Surrogate-model predictions

With ML-estimated HSE06, we obtain for the nearest-neighbour pair of an extra N atom between lattice sites and a single Be interstitial in monoclinic HfO2 a binding energy evaluated at the conduction band's bottom of 0.29 eV.
With estimated HSE06, we obtain for interstitial C next to interstitial O in α-quartz SiO2 a binding energy when E_F lies at mid-gap of 4.18 eV.